ML estimates for materials that may not exist (not simulated directly).

a film of amorphous Ge₀.₇Er₀.₃O₁.₁₃N₀.₄₈ on 4H-SiC was studied in ML-r2SCAN with hybrid band edges (remark: a learned potential made the glass; this method failed a lab check; 4f levels left out), where its conduction band offset E_c(Ge₀.₇Er₀.₃O₁.₁₃N₀.₄₈) − E_c(4H-SiC) equals -0.13 eV.
a film of amorphous La₀.₇Si₀.₃O₁.₆₅ on GaN was studied in ML-r2SCAN with hybrid band edges (remark: a learned potential made the glass; this method failed a lab check), where its conduction band offset E_c(La₀.₇Si₀.₃O₁.₆₅) − E_c(GaN) equals 2.35 eV.
Within ML-r2SCAN with hybrid band edges, a film of amorphous Nb₀.₉Hf₀.₁O₂.₄₅ on SiGe₃ (remark: a learned potential made the glass; this method failed a lab check) is found to have a conduction band offset E_c(Nb₀.₉Hf₀.₁O₂.₄₅) − E_c(SiGe₃) of 0.72 eV.
Within ML-r2SCAN with hybrid band edges, amorphous Hf0.5Ge0.5O1.45N0.36 on GaN (remark: a learned potential made the glass; this method failed a lab check) is found to have a conduction band offset E_c(Hf₀.₅Ge₀.₅O₁.₄₅N₀.₃₆) − E_c(GaN) of 1.31 eV.
Within ML-r2SCAN with hybrid band edges, a film of amorphous Si₀.₉Sn₀.₁O₂ on GaN (remark: a learned potential made the glass; this method failed a lab check) is found to have a conduction band offset E_c(Si₀.₉Sn₀.₁O₂) − E_c(GaN) of 2.37 eV.
Within ML-r2SCAN with hybrid band edges, a film of amorphous B₀.₅Si₀.₅O₁.₂₇N₀.₃₂ on single-layer MoS₂ (remark: a learned potential made the glass; this method failed a lab check) is found to have a conduction band offset E_c(B₀.₅Si₀.₅O₁.₂₇N₀.₃₂) − E_c(MoS₂) of 3.16 eV.
amorphous BaMgO2 on monolayer MoS2 was studied in ML-r2SCAN with hybrid band edges (remark: a learned potential made the glass; this method failed a lab check), where its conduction band offset E_c(BaMgO₂) − E_c(MoS₂) equals 3.27 eV.
amorphous Al0.9Zr0.1O1.55 on 4H-SiC was studied in ML-r2SCAN with hybrid band edges (remark: a learned potential made the glass; this method failed a lab check), where its conduction band offset E_c(Al₀.₉Zr₀.₁O₁.₅₅) − E_c(4H-SiC) equals 1.16 eV.
a film of amorphous Ti₀.₆Zn₀.₄O₁.₆ on 4H-SiC was studied in ML-r2SCAN with hybrid band edges (remark: a learned potential made the glass; this method failed a lab check), where its conduction band offset E_c(Ti₀.₆Zn₀.₄O₁.₆) − E_c(4H-SiC) equals -0.18 eV.
Within ML-r2SCAN with hybrid band edges, a film of amorphous Al₀.₅Zr₀.₅O₁.₂₇N₀.₃₂ on InP (remark: a learned potential made the glass; this method failed a lab check) is found to have a conduction band offset E_c(Al₀.₅Zr₀.₅O₁.₂₇N₀.₃₂) − E_c(InP) of 2.10 eV.
Within ML-r2SCAN with hybrid band edges, after melting in r2SCAN, a film of amorphous B₀.₆Hf₀.₄O₁.₇ on single-layer WSe₂ (remark: this method failed a lab check) is found to have a conduction band offset E_c(B₀.₆Hf₀.₄O₁.₇) − E_c(WSe₂) of 1.87 eV.
Within ML-r2SCAN with hybrid band edges, a film of amorphous Zr₀.₈Si₀.₂S₂ on GaN (remark: a learned potential made the glass; this method failed a lab check) is found to have a conduction band offset E_c(Zr₀.₈Si₀.₂S₂) − E_c(GaN) of 0.93 eV.